crystal & symmetry & system & functional & average surface stress (f_xx + f_yy)/2 (positive in tension) [N/m] \\
\hline
tetragonal YAg2Si2 & I4/mmm & (101) face & ML-DFT (r2SCAN) & 0.3 \\
trigonal MgIr2O6 & P-31m & (10-11) face & ML-DFT (r2SCAN) & 0.6 \\
orthorhombic InGa2P3 & Cmc2_1 & (110) face & ML-DFT (r2SCAN) & 0.3 \\
tetragonal GaTiW2O8 & P4/mmm & (110) face & ML-r2SCAN+U & 1.8 \\
orthorhombic SrZn2 & Imma & (101) face & ML-DFT (r2SCAN) & 0.7 \\
CuTaO3F & P-1 & (010) surface & ML-DFT (r2SCAN) & 1.2 \\
orthorhombic Bi2NiSnS5 & Cmc2_1 & (010) face & ML-DFT (r2SCAN) & 0.3 \\
orthorhombic ordered Ba0.5Sr0.5O & Pnma & (102) face & ML-DFT (r2SCAN) & 0.6 \\